Estimates, from a fitted model

# ML-estimated κ_L [W/(m K)]; ML-estimated energy of formation [eV atom⁻¹]
Tl3NbSe4 (space group I-43m) = 0.52 -0.58
Cu0.5Ag0.5InTe2 = 2.01 -0.31
Ba6Mg3FeP7 = 1.15 -1.09
Pr0.864Dy0.036Fe4Sb12 (space group Im-3) = 1.24 -0.21
BiHS = 1.40 -0.12
Sr(NiSb)2 (space group P-3m1) = 2.74 -0.58
SiTaCo = 19.7 -0.67
Li2AgAs (space group C222_1) = 1.41 -0.53
SiAg3P7 = 1.71 -0.13
Na4CuP8 = 1.44 -0.40
Ce0.91Na3.4Cs0.6Sb11.97 = 0.63 -0.37
SbS = 0.97 -0.27
Tb3Co3Pt = 3.93 -0.52
RuSi3 = 8.9 -0.28
AlPdRu2 = 9.6 -0.33
DyInNi = 3.83 -0.55
Ca0.98Fe4Sb12.03As0.05 = 1.60 -0.19
Al2AgAsS2 = 1.81 -0.82
BaSb3Au3 = 0.83 -0.45
Li3Cd4GeSbS10 = 1.54 -0.82
Na2Y2TiTeS5 = 1.21 -1.78
Er6MgSe2 = 2.51 -0.90